Approximate values: calculated results with some random noise added.

We consider Co interstitial migration in hexagonal La2O3 (q = 0, unpaired electrons: 1), for which the approximate HSE06 E_mig within the (0 0 1) plane is 0.5 eV.
For migration of the In_{Ti}–V_{Ti} pair in rock-salt CTi (remark: The search reached its limit of time before it had tried every likely hop, so a lower path is likelier than usual; The C atoms round a vacancy of Ti can bond to each other in many ways, of which a search meets only some), the migration barrier in all three dimensions at the approximate r2SCAN level of theory is 5.8 eV.
Within the approximate r2SCAN approximation, the migration barrier in all three dimensions for Fe migration by the interstitial mechanism in InP (F-43m, zinc-blende, charge +1, unpaired electrons: 3) (remark: The search reached its limit of time before it had tried every likely hop, so a lower path is likelier than usual) takes the value about 0.56 eV.
With the approximate r2SCAN functional, the migration barrier in all three dimensions for Au interstitial migration in AlAs (q = -1) works out to about 1.21 eV.
Within approximate HSE06, the migration barrier in all three dimensions for S interstitial migration in GaP (q = 0) comes to about 0.85 eV.
In the approximate HSE06 description of Pt interstitial migration in wurtzite BeO (q = 0), the E_mig within the (0 0 1) plane is 1.1 eV.
If approximate r2SCAN is used for Y migration by the vacancy mechanism in GaSb (F-43m, zinc-blende, on Ga's site, paired with a vacancy of Ga, charge -3) (remark: The lowest form's or the saddle's largest moves, in the smaller cell and then in HSE06, add up to over 0.8 Å, so HSE06's value is less sure), the resulting migration barrier in all three dimensions is about 2.04 eV.
The approximate r2SCAN number for the migration barrier in all three dimensions of P migration by the interstitial mechanism in MgO (Fm-3m, rock-salt, charge -1) is about 0.89 eV.
Applied to Be interstitial migration in bulk 2H-S2W (q = +2), approximate HSE06 gives the E_mig within the (0 0 1) plane as 0.38 eV.
What does approximate r2SCAN give for the E_mig within the (0 0 1) plane of Ta interstitial migration in wurtzite BeO (q = +2, unpaired electrons: 1)? 1.63 eV.
Applied to Ar interstitial migration in GaP (q = 0), approximate r2SCAN gives the migration barrier in all three dimensions as 0.74 eV.
Density functional theory with approximate r2SCAN puts the migration barrier in all three dimensions for O migration by the interstitial mechanism in Al (Fm-3m, fcc) at 1.44 eV.
The table lists the approximate r2SCAN E_mig within the (0 0 1) plane for Li interstitial migration in wurtzite BeO (q = +1) as 1.6 eV.
For S migration by the interstitial mechanism in AlN (P63mc, wurtzite, charge 0), the approximate r2SCAN migration barrier in all three dimensions is about 1.4 eV.
Result for Fe migration by the interstitial mechanism in HfSiO4 (I41/amd, zircon-type, charge +3, unpaired electrons: 5), approximate HSE06 level, Em along [0 0 1]: about 0.27 eV.
